{"compound": "FrCs3RbAg3S4", "space_group": "Pnma", "method": "ML-r2SCAN shifted to the HSE06 gap", "α_dir(589 nm) [per μm]": 0.0}
{"compound": "Ti3Mo2Fe", "space_group": "P4/mmm, No. 123", "method": "ML-DFT (r2SCAN)", "unscreened free-electron (Drude) plasma energy [eV]": 5.16}
{"compound": "La7Ga7Ir", "space_group": "P1, No. 1", "method": "ML-DFT (r2SCAN)", "total DOS at the Fermi energy calculated with SOC [per eV per atom]": 0.71}
{"compound": "K2UO4", "space_group": "I4/mmm", "system": "at 300 K", "method": "ML-DFT (r2SCAN)", "phonon frequency at which cumulative κ_lat reaches 90% of the total [cm^-1]": 434}
{"compound": "ScNGa6", "space_group": "Cmmm", "method": "ML-DFT (r2SCAN)", "light transmittance τv of a 10 nm layer [%]": 12.2}
{"compound": "Sr6As2PBr3", "space_group": "C2/m, No. 12", "method": "ML-r2SCAN+rVV10 shifted to the HSE06 gap", "absorption threshold for vertical transitions at α = 10 μm⁻¹ [eV]": 2.65}
{"compound": "Rb2AgInCl6", "space_group": "Fm-3m, No. 225", "method": "ML-DFT (r2SCAN)", "Young modulus [GPa]": 32.9}
{"compound": "Zn2MnTe3", "space_group": "Cc", "method": "ML-DFT (r2SCAN)", "transverse contraction ratio": 0.322}